The ML-estimated bulk modulus of Mn₃Si₄ is 187 GPa at ambient temperature.
Among its properties, LaCu₃ has an ML-estimated bulk modulus of 82 GPa.
Pr₂YbVO₇ has a room-temperature ML-estimated polycrystalline bulk modulus of 113 GPa.
We note that Ba₃SrTe₄ has an ML-estimated polycrystalline bulk modulus of 33.8 GPa.